# Approximate values from a learned model for known or invented materials (not simulated directly)

Na5Tl(C2O4)3 in P1, #1
functional: ML-hybrid DFT (HSE06)
estimated E_g: 4.77 eV